Surrogate-model predictions

| compound | symmetry | system | theory | remark | result |
|---|---|---|---|---|---|
| YF3 | - | Fe_i, q = +1, orthorhombic | ML-estimated r2SCAN | - | kinetic barrier to long-range diffusion 1.15 eV |
| 2H-MoS2 | P63/mmc | Mg at a site normally held by Mo paired with interstitial H at nearest-neighbour distance | ML-estimated HSE06 | - | association energy for Mg_Mo(-2) + H_i(0) → Mg_Mo–H_i(-2) 1.37 eV |
| cubic In2O3 | - | nearest-neighbor pair of carbon substituting for indium and barium on the indium site | ML-estimated HSE06 | - | binding energy for E_F pinned at the host's own trapped hole's level 1.11 eV |
| InGaZnO4 | P2/m | nearest-neighbour pair of one Ca atom in place of a host Ga atom and one Hf atom in place of a host In atom, an ordered alloy | surrogate HSE06 | - | stabilization energy of the pair in Ca_Ga(-1) + Hf_In(+1) → Ca_Ga–Hf_In(0) 0.44 eV |
| sinoite (Si2N2O) | - | Na at an interstitial site adjacent to the Mg_Si substitutional defect | ML-HSE06 | - | binding energy (attraction positive) for Mg_Si(-2) + Na_i(+1) → Mg_Si–Na_i(-1) 2.03 eV |
| diamond cubic Si | - | first-neighbour pair formed by a single Pd atom replacing Si and a single Na interstitial | ML-predicted HSE06 | - | energy lowering upon pairing, Pd_Si(-1) + Na_i(+1) + e⁻ → Pd_Si–Na_i(-1) 0.78 eV |
| zinc-blende InP | - | complex of Al at an In site and a Fe_i interstitial | surrogate HSE06 | - | stabilization energy of the pair in Al_In(0) + Fe_i(+1) → Al_In–Fe_i(+1) 0.13 eV |
| 4H-silicon carbide | - | phosphorus-on-carbon substitution next to an interstitial vanadium atom | ML-estimated HSE06 | shallow levels aren't counted | transition level above valence band (+2/+1) 1.85 eV |